Properties predicted by machine learning:

Task: estimate the ML-r²SCAN+rVV10 result for a-Ga0.32Sn0.28In0.26Si0.14Ox (remark: a learned potential made the glass).
Answer: energy of formation ΔE_f -2.0 eV/atom

Task: estimate the ML-r²SCAN+rVV10 result for amorphous Nb77Ba23 oxide (remark: a learned potential made the glass).
Answer: energy of formation ΔE_f -3.0 eV/atom

Task: estimate the ML-r²SCAN result for amorphous Mo0.48Si0.21Zn0.19Ta0.12 alloy (remark: a learned potential made the glass).
Answer: energy of formation ΔE_f 0.0 eV/atom

Q: What does ML-r²SCAN give for amorphous Mo0.73B0.27 alloy (remark: a learned potential made the glass)?
A: The energy of formation ΔE_f is 0.0 eV/atom.

Q: What does ML-r²SCAN+rVV10 give for a-Ta0.89Ti0.11Ox (remark: a learned potential made the glass)?
A: The energy of formation ΔE_f is -3.1 eV/atom.

Q: What does ML-r²SCAN+rVV10 give for amorphous C23N37Sb25H15 at 2.807 g/cm³ (remark: a learned potential made the glass)?
A: The energy of formation ΔE_f is 0.1 eV/atom.

Task: estimate the ML-r²SCAN+rVV10 result for a-TaPOx (Ta:P = 51:49) (remark: a learned potential made the glass).
Answer: energy of formation ΔE_f -2.7 eV/atom

Q: What does ML-r²SCAN+rVV10 give for a-Zr0.74Na0.11Hf0.09Ta0.06Ox (remark: a learned potential made the glass)?
A: The energy of formation ΔE_f is -3.6 eV/atom.

Task: estimate the ML-r²SCAN+rVV10 result for a-Ga0.42As0.29Ge0.29 (remark: a learned potential made the glass).
Answer: energy of formation ΔE_f 0.0 eV/atom

Task: estimate the ML-r²SCAN+rVV10 result for amorphous Ge12Te46Se42 (remark: a learned potential made the glass).
Answer: energy of formation ΔE_f 0.0 eV/atom

Q: What does ML-r²SCAN+rVV10 give for amorphous B91Sr9 oxide (remark: a learned potential made the glass)?
A: The energy of formation ΔE_f is -2.6 eV/atom.

Q: What does ML-r²SCAN+rVV10 give for amorphous As19Ge15Se60Te6 (remark: a learned potential made the glass)?
A: The energy of formation ΔE_f is -0.1 eV/atom.

Task: estimate the ML-r²SCAN+rVV10 result for a-Se0.5As0.41S0.05Al0.04 (remark: a learned potential made the glass).
Answer: energy of formation ΔE_f -0.1 eV/atom

Q: What does ML-r²SCAN give for amorphous Co0.42Fe0.28Al0.18C0.12 alloy (remark: a learned potential made the glass)?
A: The energy of formation ΔE_f is 0.0 eV/atom.

Task: estimate the ML-r²SCAN result for amorphous Fe0.73Sr0.11Si0.1B0.06 alloy (remark: a learned potential made the glass).
Answer: energy of formation ΔE_f 0.1 eV/atom

Q: What does ML-r²SCAN+rVV10 give for a-CH (atomic ratio C:H = 78:22, density 2.335 g/cm³) (remark: a learned potential made the glass)?
A: The energy of formation ΔE_f is 0.4 eV/atom.

Task: estimate the ML-r²SCAN+rVV10 result for amorphous silicon-boron-carbon (10 at.% Si, 7 at.% B and 83 at.% C, density 2.232 g/cm³) (remark: a learned potential made the glass).
Answer: energy of formation ΔE_f 0.5 eV/atom

Q: What does ML-r²SCAN give for amorphous Zr0.48Fe0.27B0.25 alloy (remark: a learned potential made the glass)?
A: The energy of formation ΔE_f is -0.1 eV/atom.

Task: estimate the ML-r²SCAN+rVV10 result for a-Sr0.63Ta0.32Ba0.05Ox (remark: a learned potential made the glass).
Answer: energy of formation ΔE_f -3.2 eV/atom

Task: estimate the ML-r²SCAN+rVV10 result for a-Se0.66Ag0.34 (remark: a learned potential made the glass).
Answer: energy of formation ΔE_f 0.0 eV/atom

Q: What does ML-r²SCAN+rVV10 give for amorphous Si91W9 oxynitride with 15% N (remark: a learned potential made the glass)?
A: The energy of formation ΔE_f is -2.6 eV/atom.

Q: What does ML-r²SCAN+rVV10 give for a-Te0.53S0.26Si0.18La0.03 (remark: a learned potential made the glass)?
A: The energy of formation ΔE_f is -0.3 eV/atom.

Q: What does ML-r²SCAN+rVV10 give for amorphous titanium oxynitride (TiO0.959N0.694) (remark: a learned potential made the glass)?
A: The energy of formation ΔE_f is -2.4 eV/atom.

Task: estimate the ML-r²SCAN+rVV10 result for amorphous B30P25Si25Ta20 oxide (remark: a learned potential made the glass).
Answer: energy of formation ΔE_f -2.7 eV/atom